{"compound": "ordered InAs0.6P0.4(13-41)", "space_group": "No. 160", "method": "ML-r2SCAN+rVV10", "ionization energy [eV]": 5.2}
{"compound": "KAgMoO4(1 0 0)", "space_group": "No. 82", "method": "ML-r2SCAN+rVV10", "ionization energy [eV]": 6.4}
{"compound": "yttrium oxytungstate(2 2 1)", "space_group": "No. 15", "method": "ML-r2SCAN meta-GGA", "ionization energy [eV]": 6.6}
{"compound": "(BF3)(AsF3)", "space_group": "No. 19", "system": "(1 0 0) surface plane", "method": "ML-r2SCAN+rVV10", "ionization energy [eV]": 8.8}
{"compound": "BiO(VO3)", "space_group": "No. 39", "system": "(1 0 0) surface plane", "method": "ML-r2SCAN+rVV10", "ionization energy [eV]": 7.7}
{"compound": "ordered Sn0.5Ge0.5O2(0 0 1)", "space_group": "No. 88", "method": "ML-r2SCAN meta-GGA", "ionization energy [eV]": 8.1}
{"compound": "Pd2In2O7", "space_group": "C2/m", "system": "(10-1) surface", "method": "ML-r2SCAN meta-GGA", "ionization energy [eV]": 6.6}
{"compound": "magnesium tantalate(1 3 1)", "space_group": "No. 60", "method": "ML-r2SCAN meta-GGA", "ionization energy [eV]": 7.4}
{"compound": "BeInAlSiS6(0001)", "space_group": "No. 144", "method": "ML-r2SCAN+rVV10", "ionization energy [eV]": 6.6}
{"compound": "Cs9MgAs8Cl7(0 0 1)", "space_group": "No. 111", "method": "ML-r2SCAN+rVV10", "ionization energy [eV]": 3.4}
{"compound": "NaBa2ReN4(1 0 1)", "space_group": "No. 11", "method": "ML-r2SCAN+rVV10", "ionization energy [eV]": 2.9}
{"compound": "C6H6ClNO2S(0 2 1)", "space_group": "No. 9", "method": "ML-r2SCAN+rVV10", "ionization energy [eV]": 6.1}